Calculated results with some random noise added

MgO in Fm-3m, Ti on Mg's site by approximate HSE => transition level below conduction band (+2/+1) 3.42 eV
bixbyite indium sesquioxide in #206, beryllium on the indium site by approximate HSE (remark: the host may rearrange around Be_In(+1)) => transition level below conduction band (+1/0) 1.6 eV
cubic dicopper oxide (Cu2O) in #224, copper divacancy by approximate HSE (remark: the host may rearrange around v_Cu–v_Cu(-1)) => transition level below conduction band (-1/-2) 1.22 eV
monoclinic gallia, pair made of fluorine on the oxygen site and iron on the gallium site by approximate HSE => transition level below conduction band (+1/0) 1.25 eV
rutile germanium oxide in #136, pair made of silicon on the germanium site and a missing oxygen atom by approximate HSE => transition level below conduction band (+2/0) 0.92 eV
zincblende gallium monophosphide, pair made of magnesium on the gallium site and a missing gallium atom by approximate HSE (remark: Mg_Ga–v_Ga can rearrange into a lower defect) => transition level below conduction band (-3/-4) 0.6 eV
zinc-blende ZnS in F-43m, Ag on Zn's site next to interstitial H by approximate HSE => transition level below conduction band (+1/0) 3.22 eV
alpha-quartz silicon(IV) oxide, pair made of magnesium on the silicon site and nitrogen on the oxygen site by approximate HSE (remark: Mg_Si–N_O can rearrange into a lower defect) => transition level below conduction band (0/-1) 4.61 eV
monoclinic zirconium oxide in #14, pair made of niobium on the zirconium site and strontium on the zirconium site by approximate HSE (remark: the host may rearrange around Nb_Zr–Sr_Zr(+1)) => transition level below conduction band (+1/-1) 4.66 eV
m-hafnium dioxide, yttrium on the hafnium site by approximate HSE (remark: the host may rearrange around Y_Hf(+1)) => transition level below conduction band (+1/0) 5.31 eV
monoclinic ordered Hf0.5Zr0.5O2 in #7, pair made of tungsten on the hafnium site and yttrium on the hafnium site, chemically ordered alloy by approximate HSE => transition level below conduction band (0/-1) 1.27 eV
cubic yttrium(III) oxide in #206, zirconium on the yttrium site by approximate HSE => transition level below conduction band (0/-1) 0.4 eV